Estimates for ideal, clean interfaces

{"compound": "Fm-3m NaF(100) on Fm-3m RbF(100)", "method": "ML-r2SCAN+rVV10", "work of separation [J/m²]": 0.25}
{"compound": "monoclinic HfTe3(001)/trigonal Ta2C(01-11) stack", "method": "ML-r2SCAN+rVV10", "work of separation [J/m²]": 1.59}
{"compound": "Ce(111) on Ti-terminated Ti3AlC2(0001)", "method": "ML-r2SCAN+rVV10", "remark": "this method has passed no lab check, and failed one on pairs that react", "work of separation [J/m²]": 2.9}
{"compound": "cubic TaC(100)/cubic ScSb(100) stack", "method": "ML-r2SCAN+rVV10", "work of separation [J/m²]": 0.97}